Machine-learning estimates, not calculations

We ran estimated r2SCAN+rVV10 on Pm-3n Nb3Sn(100) on P6/mmm BaAg5(11-21) and found that its W_sep is 2.5 J/m2.
We ran estimated r2SCAN+rVV10 on LuPd (111)/FeNi₃ (111) and found that its W_sep is 3.3 J/m2.
We ran estimated r2SCAN+rVV10 on PdAs₂ (110)/V₃Sb (110) and found that its W_sep is 4.1 J/m2.
When I4/mmm MoSi2(001) on P63/mmc LiO(10-10) is calculated with estimated r2SCAN+rVV10 (remark: this method failed a lab check: work of separation), the W_sep is 0.7 J/m2.
When Ti₂O₃ (11-20)/hexagonal NbN (10-10) is calculated with estimated r2SCAN+rVV10, the W_sep is 2.5 J/m2.
When NbSe₂ (0001)/SrCuAs (10-10) is calculated with estimated r2SCAN+rVV10 (remark: this method failed a lab check: work of separation), the W_sep is 0.8 J/m2.
When P6322 Ni3N(0001) on I4/mmm Pa(101) is calculated with estimated r2SCAN+rVV10, the W_sep is 6.5 J/m2.
We ran estimated r2SCAN+rVV10 on ScSe (100)/HfPdSn (100) (remark: this method failed a lab check: work of separation) and found that its W_sep is 1.3 J/m2.
We ran estimated r2SCAN+rVV10 on Cmmm Nb5B6(010) on Pmmn Cu3Sn(100) and found that its W_sep is 3.4 J/m2.
When PtSi (101)/Ga₂AsP (112) [zincblende (110)] is calculated with estimated r2SCAN+rVV10 (remark: this method failed a lab check: work of separation), the W_sep is 1.5 J/m2.
When I4/mcm W2B(001) on Pca21 CoAsS(010) is calculated with estimated r2SCAN+rVV10 (remark: this method failed a lab check: work of separation), the W_sep is 3.7 J/m2.
We ran estimated r2SCAN+rVV10 on F-43m CdSe(100) on F-43m SiC(100) and found that its W_sep is 2.9 J/m2.